Estimates, from a fitted model

# ML-estimated fundamental band gap [eV]; ML-estimated thermal conductivity λ [W/(m K)]; ML-estimated enthalpy of formation [eV/at.]; ML-estimated melting point [K]; ML-estimated Debye temperature [kelvins]
La₀.₈₅Y₀.₁₅BiSSeO: 0.49 1.13 -1.86 1409 218
Sc4Ti(TeO)4 (C2/m): 0.15 2.01 -2.49 1684 280
BeH8O10P2: 7.46 1.63 -1.75 618 439
KAlTe2: 2.66 1.21 -0.96 1122 172
Ca₅Re₃NO₁₈: 3.20 2.05 -2.33 1341 329
CsSe₂I₅: 1.50 0.476 -0.42 504 98.4
IrI₃: 1.47 2.01 -0.22 829 127
Sr₃NiPt₃S₇: 1.07 1.79 -1.20 1399 228